Rough figures, taken from calculations and perturbed at random

monoclinic HfO2, nearest-neighbor pair of interstitial F and a C_O substitution; approximate HSE06 (remark: C_O–F_i(+3) can rearrange into a lower defect; C_O–F_i can rearrange into a lower defect; F_i can rearrange into a lower defect); binding energy (positive if they attract) (C_O(+4) + F_i(-1) → C_O–F_i(+3)): 2.16 eV